At the ML-r²SCAN+rVV10 level, Ba5P2S2 (space group Ima2) shows a vibrational free energy at 1000 K of -486 meV/atom. At the ML-r²SCAN+U level, RhPt3Te6 (space group Cmmm) shows a vibrational free energy at 1000 K of -461 meV/atom. According to ML-r2SCAN meta-GGA, K2CuVSe4 (space group Fddd) has a vibrational free energy at 1000 K of -456 meV/atom. According to ML-r²SCAN+rVV10, MgCd7Te8 (space group F-43m) has a vibrational free energy at 1000 K of -533 meV/atom. According to ML-r²SCAN+rVV10, In3SeF7 (space group P3m1) has a vibrational free energy at 1000 K of -343 meV/atom. At the ML-r2SCAN meta-GGA level, BaZn2Si2S7 (space group Cmcm) shows a vibrational free energy at 1000 K of -333 meV/atom. At the ML-r²SCAN+U level, La2CoAlO6 (space group R-3) shows a vibrational free energy at 1000 K of -210 meV/atom. According to ML-r2SCAN meta-GGA, K4LiNb5O15 (space group Pm) has a vibrational free energy at 1000 K of -241 meV/atom.